Estimates, from a fitted model

# ML-estimated elastic constant C33 [GPa]; ML-estimated maximum zone-centre phonon frequency [cm⁻¹]; ML-estimated Debye temperature [K]
LaCsF4: 80 363 247
Si2O: 140 698 527